Estimates, from a fitted model

Columns: ML-estimated fundamental band gap [eV]; ML-estimated maximum zone-centre phonon frequency [cm⁻¹]; ML-estimated enthalpy of formation [eV/atom]
SrPd(ClO₃)₄: 2.64 1100 -0.54
AgAsGeO: 1.30 660 -0.56
BaSbO₂Br: 3.49 590 -2.21
Eu₀.₇₅Sm₀.₂₅ZnAsO (space group P4/nmm, No. 129): 1.05 420 -1.83
BaNa₂SnO₄: 3.74 640 -2.22
SbP0.25As0.75O4: 3.83 1000 -1.61
Cs2Sn0.99In0.04I5.96: 1.25 170 -1.06
La₅Cu₄Sb₃O₁₆: 2.13 690 -2.47
Bi3IO4: 2.30 540 -1.21
Ge0.99Sb0.01: 0.71 290 0.00
Cd1.95Ca0.05Os2O7: 0.08 710 -1.26
PPbO3: 4.28 1100 -2.03
EuTmZn₂Sb₃: 0.30 200 -0.76
Y0.99Dy0.01TaO4: 5.03 820 -3.59
GeSiO3: 4.35 960 -2.38
Ca0.4Zn0.6CuO2: 1.49 630 -1.57
KFP2S6: 2.77 700 -0.76
AlInS₃: 2.85 490 -1.06
Na₄W₀.₃₉Ru₀.₆₁O₄: 1.31 730 -1.79
ZnCu1.4Ag0.6SiS4: 2.99 530 -0.69
Mg₀.₂Mn₀.₈GeN₂ (space group Pna2₁, No. 33): 2.75 820 -0.48
Ag2SnTe3: 0.23 190 -0.15
Zn₂MoOsO₇: 1.89 900 -1.66
K₁.₂Li₀.₈Ti₆O₁₃: 3.35 940 -3.16